Estimated by a model fitted to DFT

Crystal, Method, Work of separation W_sep [J m-2]
film of Ti2GaC (0001) on Zr5Al3C (0001), surrogate r2SCAN+rVV10, 3.8
P6422 TaSi2(0001) on P4/mmm TiAl(110), surrogate r2SCAN+rVV10, 4.1
film of beryllium selenide (100) on trigonal lanthanum oxide (01-11), surrogate r2SCAN+rVV10, 1.4
film of tantalum (111) on dirhodium phosphide (110), surrogate r2SCAN+rVV10, 4.7